At the ML-r²SCAN level, NaGaW2O8 in P2/c shows a static εr of 13.9.
At the ML-r2SCAN and HSE06 level, Gd5Ga11O24 in P1 shows a static εr of 16.3.
At the ML-r2SCAN and HSE06 level, Ag2MnZnF6 in P21/c shows a static εr of 11.0.
At the ML-r2SCANh level, ZrMgPN in P3m1 shows a static εr of 28.2.
At the ML-r²SCAN level, La3Re2O9 in P-1 shows a static εr of 24.9.
At the ML-r²SCAN level, La3Zn3Ge2SbO14 in P321 shows a static εr of 19.3.
According to ML-r2SCAN and r2SCAN+rVV10, Tl(TeO3)Br in P21/c has a static εr of 17.8.
According to ML-r²SCAN, Ca2Zn2O2TeSe in Pmmn has a static εr of 13.1.
According to ML-r2SCAN+U and HSE06, Ba2Co2CuHgF18 in P21/m has a static εr of 8.6.
According to ML-HSEsol, Sn2TeI2 in C2/m has a static εr of 49.7.
At the ML-r²SCAN level, Si10C9 in C222 shows a static εr of 10.5.
According to ML-r2SCAN+U, with HSE06's ε∞, MgNi2O3 in P-3m1 has a static εr of 10.4.
At the ML-r2SCANh level, SrB2S4 in Cc shows a static εr of 9.1.
At the ML-r²SCAN level, K2GeO2S in C2 shows a static εr of 6.7.
According to ML-r²SCAN, KSbF6 in R-3 has a static εr of 4.87.
At the ML-r2SCAN and r2SCAN+rVV10 level, Ra4BaO5 in I4/m shows a static εr of 53.1.
According to ML-r²SCAN, CsRb2KSb2O5 in Cm has a static εr of 8.0.
According to ML-r2SCAN and r2SCAN+rVV10, Sr6SbAs2P in Cm has a static εr of 14.9.
At the ML-r2SCAN+U and HSE06 level, Mg6BaNiO8 in P4/mmm shows a static εr of 15.8.
At the ML-r2SCANh level, KHfO(AsO4) in Pna21 shows a static εr of 10.2.
According to ML-r²SCAN, ScP5 in P21/m has a static εr of 15.7.
According to ML-HSE, Ca2MoO4 in Pbca has a static εr of 15.7.
At the ML-r²SCAN level, ZrPN3 in C2/c shows a static εr of 20.1.
According to ML-r²SCAN, Sr2ScSbO6 in C2/m has a static εr of 20.1.
At the ML-PBE0 level, AcZrNbO6 in P312 shows a static εr of 26.3.
According to ML-r²SCAN, GeAlPSe in R3m has a static εr of 9.0.
According to ML-r²SCAN, Y12Hf9Cd2O38 in P-1 has a static εr of 20.5.
According to ML-r2SCAN, with PBEsol+U's ε∞, ordered CoFe2Te0.5Se2.5 in Pm has a static εr of 13.5.
According to ML-r2SCAN+U, with PBEsol+U's ε∞, Mg19CrSe20 in P42/mmc has a static εr of 14.3.
According to ML-r²SCAN, LiCu2F5 in Cmcm has a static εr of 6.7.
At the ML-r²SCAN level, Li4ZnN3H3 in Imm2 shows a static εr of 8.8.
At the ML-r2SCAN+U and HSE06 level, CsRb2MoO5 in I4/mcm shows a static εr of 7.6.